| formula | symmetry | theory | bulk over shear modulus |
|---|---|---|---|
| Sc4Rh2PtZn | R-3m | ML-r2SCAN | 2.56 |
| Zr$_2$Mg$_2$OIn$_6$ | P4/mmm | ML-r2SCAN | 2.38 |
| Ga$_3$RhTe$_6$ | R3 | ML-r2SCAN | 2.09 |
| Co3Cu5Bi7Ir21 | C2/c | ML-r2SCAN | 2.69 |
| AuSm3SnS7 | P63 | ML-r2SCAN | 2.19 |
| SnNi$_2$VS$_4$ | P$\bar{4}$2m | ML-r2SCAN | 2.04 |
| PdHf$_3$Zn$_4$ | Pmmm | ML-r2SCAN | 2.98 |
| Y$_2$(SO$_3$)$_3$ | P6$_3$/m | ML-r2SCAN | 1.58 |
| Sc$_2$Mg$_2$Sn | Pnnm | ML-r2SCAN | 1.63 |
| SrS2 | C2/m | ML-r2SCAN | 2.27 |
| AlGaAg$_4$B$_2$S$_8$ | C2/m | ML-r2SCAN | 3.51 |
| NiB$_3$O$_4$(OH)$_3$ | C222$_1$ | ML-r2SCAN | 1.71 |
| YPdGe | P2$_1$3 | ML-r2SCAN | 3.82 |
| HfB6 | Pm-3m | ML-r2SCAN | 2.79 |
| W$_3$ReSi$_8$ | P4/mmm | ML-r2SCAN | 1.195 |
| Hf2CoPdC | P4/mmm | ML-r2SCAN | 2.09 |
| Cu2Zn2F7 | Fd-3m | ML-r2SCAN+U | 3.68 |
| BaLi$_2$GaAl | P4/nmm | ML-r2SCAN | 1.50 |
| In$_4$TePd$_3$Se$_9$ | C2 | ML-r2SCAN+rVV10 | 3.08 |
| SrPt$_5$Si$_2$ | Immm | ML-r2SCAN | 2.38 |
| YBiAl6(BO3)8 | P2 | ML-r2SCAN+U | 2.06 |
| KGaBr4 | P21/c | ML-r2SCAN+rVV10 | 2.17 |
| TiPt$_5$Zn$_4$ | P4/mmm | ML-r2SCAN | 2.63 |
| Ag$_4$Ge | I4/m | ML-r2SCAN | 4.61 |